# Values estimated by a neural network for materials that may not exist

Formula; Symmetry; Case; Theory; Remark; Result
Ga2WN4; P4122; (210) surface; ML-r2SCAN; -; ionization potential 5.50 eV
Cu3Cr11; Immm; -; ML-r2SCAN; -; plasma frequency 2.05 eV
Ca₇Mn₁₆Si₁₆Y; P2₁2₁2₁; -; ML-r2SCAN; without LO-TO splitting; top optical phonon 404 cm⁻¹
CsN₈Sc₂Zr₅; P6̄m2; -; ML-r²SCAN+rVV10; -; energy of formation -1.90 eV per atom
GaNbNi; Cmce; -; ML-r2SCAN; -; shear modulus 86 GPa
Zr16Sc2Ga3P4; I-42m; -; ML-r2SCAN; -; predicted band gap 0.00 eV
InRu₆Ta₅; P2/m; -; ML-r2SCAN; -; shear modulus 88 GPa
AsFrSn; C222₁; temperature: 300; ML-r2SCAN; -; mean lattice thermal conductivity with one isotope of each element at 300 K by the Boltzmann equation in r2SCAN 0.53 W/(m K)
AsP₃Si₂Zn₂; C2; Nb incorporated on the Si sublattice (Nb_Si); ML-HSE06; further charges may be stable; transition level above valence band (0/-1) 1.44 eV
SeTe₄Zn₅ (100) surface; I4̄; -; ML-r²SCAN+rVV10; -; ionization potential 5.50 eV
β-(Al₀.₁₂₅Ga₀.₈₇₅)₂O₃/β-Ga₂O₃ interface on a (010) β-AlIn₀.₅Ga₀.₅O₃ substrate; -; -; an ML model of a dielectric-dependent hybrid + spin-orbit coupling; this method failed a lab check; hole barrier from the first layer into the second 0.03 eV
amorphous K75Cu15Ba10 oxide; -; -; ML-r²SCAN with HSE06's shift; "a learned potential made the glass; this method failed a lab check"; predicted Tauc gap 2.85 eV
CaFe₂Na₃O₁₂P₃; Cmcm; -; ML-r²SCAN+U; -; bulk modulus 95 GPa
BeCsF₆Y (001) surface; P2₁/m; -; ML-r2SCAN; -; surface energy 0.36 J/m²
Bi2BeS4; P21/c; -; ML-HSE06+D3; -; static permittivity 36.5
Ge₂Mg₃O₂₄Rh₆Si₄ (100) surface; Imm2; from the bulk band edges; ML-r²SCAN+U; -; ionization potential 5.97 eV
MnO₆Os₂ (100) surface; Pbcn; from the bulk band edges; ML-r2SCAN; -; ionization potential 4.68 eV
monolayer α-In2Se3 (tetrahedral In down) on Au(111); -; -; ML-r²SCAN+rVV10 with HSE06 band edges; this method failed a lab check; electron barrier 0.56 eV
O₄Sr₂Ti; I4/mmm; H interstitial (Hᵢ), growth conditions giving the lowest defect formation energy; ML-r²SCAN with HSE06 band edges; further charges may be stable; formation energy with Fermi level in mid gap 0.07 eV
CuZn(110)/ZnAl₂O₄(001) stack; -; -; ML-r²SCAN+rVV10 with HSE06 band edges; -; electron barrier 2.65 eV
RbBa2F5; Imma; at 300 K; ML-r2SCAN; -; isotopically pure lattice thermal conductivity 1.74 W/(m K)
BaKNaO₂; Cmm2; calculated at 300 K; ML-r2SCAN; -; isotopically pure lattice thermal conductivity 2.19 W/(m K)
Ra2SiO4; C2/c; Si migration by the vacancy mechanism, charge: 3, path: the easiest; ML-r²SCAN on a learned potential's paths; -; migration barrier 2.36 eV
amorphous Ta0.9Zr0.1O2.45 on InAlAs2; -; -; ML-r²SCAN with hybrid band edges; "a learned potential made the glass; this method failed a lab check"; electron barrier 0.95 eV